A fitted model's guesses for materials that may not exist (not simulated directly).

Formula; Symmetry; Method; Remark; Result
triclinic La₃₅LuMo₆O₇₂; P1; ML-HSE06; -; estimated band gap 3.7 eV
monoclinic Hf₂Cu₅Ag₄O₁₂; C2/m; ML-r2SCAN; -; shear modulus 34 GPa
amorphous Hf95Cr5 oxide; -; ML-r2SCAN; a learned potential made the glass; static dielectric constant 19
tetragonal zirconia-type HfO₂ (001) with a K (110) overlayer; -; ML-r2SCAN+rVV10 with HSE06 band edges; -; electron barrier 0.8 eV
monoclinic HgCdSi₂As₄; P2₁/c; ML-r2SCAN; -; electronic permittivity by r2SCAN 13
monoclinic C₁₂H₂₂ClNO₄; P2₁; ML-r2SCAN+rVV10; -; energy of formation -0.3 eV per atom
trigonal Ti₄SiC₃ (01-11) surface; P-3m1; ML-r2SCAN; -; work function 3.9 eV
K2SrP2O6; C2/m; ML-HSE06; -; electronic permittivity 2.5